Estimated by a model fitted to DFT

compound  symmetry  system  method  remark  result
monoclinic ZrO2  -  Ba_Zr-Cl_i complex  ML-estimated HSE06  shallow levels aren't counted  -1/-2 level relative to the VBM 2.83 eV
wurtzite GaN  P63mc  Ga_i interstitial paired with a N atom at an interstitial site  estimated HSE06  shallow levels aren't counted  transition level above valence band (+2/0) 2.44 eV
4H-SiC  -  nearest-neighbor pair of Mg at a Si site and substitutional B on the Si sublattice  estimated HSE06  shallow levels aren't counted  transition level above valence band (-2/-3) 1.99 eV
α-Al2O3  -  C in place of one Al atom next to a Li atom occupying an Al site  ML-estimated HSE06  shallow levels aren't counted  ε(+1/0) referenced to the valence band edge 1.21 eV
beta-Si3N4  P63/m  substitutional Ge on the Si sublattice next to Se replacing a N atom  ML-predicted HSE06  shallow levels aren't counted  location of ε(+1/-1) above the valence band edge 3.69 eV
ferroelectric orthorhombic HfO2  -  Na at a site normally held by Hf directly beside F occupying one O site  ML-HSE06  shallow levels aren't counted  (+2/+1) level measured from the valence band maximum 0.46 eV
wurtzite AlN  P63mc  single C atom replacing Al with one Na atom in an interstitial position as its nearest neighbour  surrogate HSE06  shallow levels aren't counted  location of ε(+2/0) above the valence band edge 3.28 eV
alpha-quartz SiO2  P3221  complex of carbon substituting for silicon and a zinc atom occupying a silicon site  ML-predicted HSE06  shallow levels aren't counted  0/-1 level relative to the VBM 1.94 eV
C  Fd-3m  substitutional beryllium on the carbon sublattice paired with antimony replacing a carbon atom  ML-estimated HSE06  shallow levels aren't counted  0/-1 level relative to the VBM 2.79 eV
rutile SnO2  -  Al on Sn's site next to Mg on Sn's site  ML-HSE06  shallow levels aren't counted  ε(-1/-2) referenced to the valence band edge 1.55 eV
bulk 2H-WSe2  -  nearest-neighbor pair of titanium on the tungsten site and molybdenum substituting for tungsten  estimated HSE06  shallow levels aren't counted  E(-1/-2) − E_VBM 0.71 eV
β-Ga2O3  -  Be_Ga-Mo_Ga pair  ML-HSE06  shallow levels aren't counted  thermodynamic +2/+1 level above the valence band 1.79 eV
diamond cubic Si  Fd-3m  first-neighbour pair formed by an interstitial Co atom and a single Co interstitial  ML-HSE06  shallow levels aren't counted  transition level above valence band (+1/0) 0.77 eV
hexagonal La2O3  P-3m1  single Cr interstitial next to a single W atom replacing La  ML-predicted HSE06  shallow levels aren't counted  ε(+7/+6) referenced to the valence band edge 0.89 eV